Surrogate-model predictions

Compound; Theory; Work of separation W_sep [J/m2]
Mg(0001) (P63/mmc) deposited on TaTe2(20-1) (C2/m); surrogate r²SCAN+rVV10; 0.74
Hf5Te4(100) (I4/m) deposited on ScAs(100) (Fm-3m); surrogate r²SCAN+rVV10; 0.41